Machine-learning estimates, not calculations

Formula; Space group; System; Theory; Result
diamond cubic Si; Fd-3m; nearest-neighbor pair of a Co_i interstitial and an I_Si substitution; estimated HSE06; binding energy at E_F = mid-gap 0 eV
w-AlN; -; first-neighbour pair formed by the As-on-N substitution and the Al interstitial; estimated HSE06; fixed-charge binding energy (q = +1) 0.71 eV
α-Al2O3; R-3c; Hf_Al-In_Al pair; surrogate HSE06; pair binding energy (Hf_Al(-1) + In_Al(0) → Hf_Al–In_Al(-1)) 1.48 eV
bixbyite Y2O3; -; nearest-neighbour configuration of As on the Y sublattice and the Al-on-Y substitution; ML-predicted HSE06; charge-conserving binding energy for Al_Y(0) + As_Y(0) → Al_Y–As_Y(0) 0.58 eV
rutile TiO2; -; complex of a single Ti vacancy and the Na_Ti substitutional defect at nearest-neighbour separation; estimated HSE06; charge-conserving binding energy for Na_Ti(-3) + v_Ti(-2) → Na_Ti–v_Ti(-5) 0.4 eV
wurtzite GaN; -; nearest-neighbor pair of an extra, interstitial Ga atom and a Cl_i interstitial; ML-predicted HSE06; binding energy with pair and constituents neutral 1.92 eV
zircon, ZrSiO4; -; Ga-on-Zr substitution as a nearest neighbour of Mg at a site normally held by Zr; surrogate HSE06; complex binding energy for total charge -3 -0.5 eV
sphalerite ZnSe; -; Hf on Zn's site next to interstitial H; surrogate HSE06; stabilization energy of the pair in Hf_Zn(+2) + H_i(+1) → Hf_Zn–H_i(+3) -0.65 eV
C; Fd-3m; Fe on C's site next to Mg on C's site; estimated HSE06; fixed-charge binding energy for Fe_C(0) + Mg_C(-1) → Fe_C–Mg_C(-1) 4.21 eV
monoclinic Ga2O3; -; nearest-neighbour configuration of substitutional Ta on the Ga site and Be substituting for Ga; ML-HSE06; pair binding energy at total charge +2 0.23 eV
zinc-blende GaAs; F-43m; nearest-neighbour pair of Cu on the Ga sublattice and interstitial N; ML-HSE06; binding energy of the complex formed via Cu_Ga(-1) + N_i(+1) → Cu_Ga–N_i(0) 0.86 eV
zinc-blende InP; -; B on In's site next to O on P's site; ML-predicted HSE06; complex binding energy, B_In(0) + O_P(+1) → B_In–O_P(+1) 0.44 eV
cubic BAs; F-43m; nearest-neighbor pair of a V_B vacancy and Ag on the B site; ML-HSE06; binding energy (positive if they attract) (Ag_B(0) + v_B(0) → Ag_B–v_B(0)) 1.65 eV
quartz (SiO2); P3221; Cu_i-N_i complex; estimated HSE06; pair binding energy at total charge -2 -0.1 eV
4H-SiC; -; Bi_Si-Nb_Si complex; ML-estimated HSE06; pair binding energy at total charge +2 -0.31 eV
monoclinic HfO2; -; nearest-neighbour configuration of one C atom in place of a host O atom and substitutional Re on the Hf site; surrogate HSE06; binding energy with pair and constituents neutral 3.14 eV